Estimates from a network trained on simulations for known or invented materials (not simulated directly):

Calculations on the InAlN (12.5% In)–AlGaN (31.25% Al) heterointerface, pseudomorphic on GaN(0001) with ML-HSE06+SOC (remark: this method failed a lab check) yield a ΔEv (In0.125Al0.875N relative to Al0.3125Ga0.6875N) of -0.2 eV.
Calculations on the In0.8125Al0.1875As0.625P0.375–AlAs heterointerface, pseudomorphic on GaAs(001) with ML-HSE06+SOC (remark: this method failed a lab check) yield a ΔEv (In0.8125Al0.1875As0.625P0.375 relative to AlAs) of 0.5 eV.